Estimated by a model fitted to DFT

When a cubic Ni3Ge (100)/monoclinic ScNbO4 (110) junction is calculated with ML-estimated r2SCAN+rVV10 (remark: this method failed a lab check: work of separation), the work of separation is 1.58 J/m².
We ran ML-estimated r2SCAN+rVV10 on YAlO3 (001) with a Ca (001) overlayer (remark: this method failed a lab check: a work of adhesion's change between two substrates) and found that its work of separation is 1.18 J/m².
When a cubic Laves phase YPt2 (111)/cubic ZrIr3 (111) junction is calculated with ML-estimated r2SCAN+rVV10, the work of separation is 4.13 J/m².
When Fm-3m Ag(111) on Cmc21 Cs2S3(110) is calculated with ML-estimated r2SCAN+rVV10 (remark: this method failed a lab check: work of separation), the work of separation is 0.42 J/m².
We ran ML-estimated r2SCAN+rVV10 on a bcc Cs (110)/hexagonal Mg (0001) junction and found that its work of separation is 0.47 J/m².
When Pm-3m HoTl(100) on Im-3m Na(100) is calculated with ML-estimated r2SCAN+rVV10, the work of separation is 1.08 J/m².
When I4/mcm W5Si3(100) on Pnma SrCaSn(100) is calculated with ML-estimated r2SCAN+rVV10 (remark: this method failed a lab check: work of separation), the work of separation is 2.02 J/m².
When a monoclinic NbAs2 (001)/marcasite-type NiSb2 (010) junction is calculated with ML-estimated r2SCAN+rVV10, the work of separation is 1.85 J/m².
When Fm-3m CoSi2(111) on Fm-3m KCl(100) is calculated with ML-estimated r2SCAN+rVV10 (remark: this method failed a lab check: work of separation), the work of separation is 0.39 J/m².
We ran ML-estimated r2SCAN+rVV10 on a CaCu5-type YCo5 (10-10)/CsCl-type ErMg (100) junction and found that its work of separation is 3.77 J/m².
When a hexagonal Zr3Al3C5 (0001)/cubic LaPt2 (111) junction is calculated with ML-estimated r2SCAN+rVV10, the work of separation is 3.35 J/m².
We ran ML-estimated r2SCAN+rVV10 on a trigonal Sb2Te (0001)/cubic Ir3Ge7 (110) junction and found that its work of separation is 1.18 J/m².
When a hexagonal La (0001)/tetragonal CoPt (001) junction is calculated with ML-estimated r2SCAN+rVV10, the work of separation is 4.07 J/m².
We ran ML-estimated r2SCAN+rVV10 on Fm-3m DyH2(111) on P21/c Pt5Se4(001) and found that its work of separation is 1.99 J/m².
When a tetragonal WSi2 (001)/cubic VN (100) junction is calculated with ML-estimated r2SCAN+rVV10, the work of separation is 2.02 J/m².
When Na(110) on Bi2O3(−101) (bismite structure) is calculated with ML-estimated r2SCAN+rVV10 (remark: this method failed a lab check: a work of adhesion's change between two substrates), the work of separation is 0.77 J/m².
When a TaN (10-10) (P-6m2)/orthorhombic CaCl2 (110) junction is calculated with ML-estimated r2SCAN+rVV10 (remark: this method failed a lab check: work of separation), the work of separation is 0.24 J/m².
When a D019 Ti3Al (0001)/cubic NaCl (110) junction is calculated with ML-estimated r2SCAN+rVV10 (remark: this method failed a lab check: work of separation), the work of separation is 0.77 J/m².
When P4/mmm CoPt(001) on P-1 HfZrO4(101) [baddeleyite (-101)] is calculated with ML-estimated r2SCAN+rVV10 (remark: this method failed a lab check: work of separation), the work of separation is 1.5 J/m².
We ran ML-estimated r2SCAN+rVV10 on a face-centered cubic Rh (111)/orthorhombic KCuO2 (110) junction (remark: this method failed a lab check: work of separation) and found that its work of separation is 1.27 J/m².
We ran ML-estimated r2SCAN+rVV10 on a face-centered cubic Pd (100)/cubic CoSi2 (111) junction and found that its work of separation is 4.13 J/m².
We ran ML-estimated r2SCAN+rVV10 on an orthorhombic RuSb2 (110)/chalcopyrite CuInTe2 (110) junction and found that its work of separation is 0.59 J/m².
We ran ML-estimated r2SCAN+rVV10 on Fm-3m CeO2(111) on Immm CsS(010) and found that its work of separation is 0.43 J/m².
We ran ML-estimated r2SCAN+rVV10 on a hexagonal Hf5Ge3 (10-10)/hexagonal Cd (0001) junction and found that its work of separation is 2.55 J/m².
When a tetragonal BaNb7O9 (001)/hexagonal YSF (10-10) junction is calculated with ML-estimated r2SCAN+rVV10 (remark: this method failed a lab check: work of separation), the work of separation is 0.8 J/m².
We ran ML-estimated r2SCAN+rVV10 on a trigonal Ti2O (10-10)/orthorhombic Te2SO7 (010) junction (remark: this method failed a lab check: work of separation) and found that its work of separation is 1.4 J/m².
We ran ML-estimated r2SCAN+rVV10 on MgO (110) with a RuAl (110) overlayer (remark: this method failed a lab check: a work of adhesion's change between two substrates) and found that its work of separation is 2.2 J/m².
We ran ML-estimated r2SCAN+rVV10 on P4/nmm LaOCl(001) on C2/m AlNbO4(001) and found that its work of separation is 0.31 J/m².
We ran ML-estimated r2SCAN+rVV10 on Bi(0001) on CaO(001) (rock salt structure) (remark: this method failed a lab check: a work of adhesion's change between two substrates) and found that its work of separation is 0.4 J/m².
When a hexagonal YCu5 (10-10)/orthorhombic MgSiN2 (100) junction is calculated with ML-estimated r2SCAN+rVV10 (remark: this method failed a lab check: work of separation), the work of separation is 2.66 J/m².
We ran ML-estimated r2SCAN+rVV10 on Im-3m Nb(100) on Fm-3m ScSb(100) and found that its work of separation is 2.31 J/m².
We ran ML-estimated r2SCAN+rVV10 on a B2 TbZn (110)/tetragonal Ta2Ni (101) junction and found that its work of separation is 3.42 J/m².